Surrogate-model predictions for possibly hypothetical materials.

When YPaC$_{2}$(10-14) (R-3m) is calculated with ML-r2SCAN meta-GGA, the specific surface energy is 1.1 J/m².
When S solute in Au at 700 K is calculated with ML-r2SCAN meta-GGA, the grain-boundary segregation free energy ΔG$_{seg}$ is -0.7 eV.